| Crystal | Space group | Theory | Static dielectric constant ε_0 |
|---|---|---|---|
| BiDy3O3 | C2/m, monoclinic | ML-PBE0 | 25 |
| HfAlLaBaO6 | P1, triclinic | ML-r²SCANh | 28 |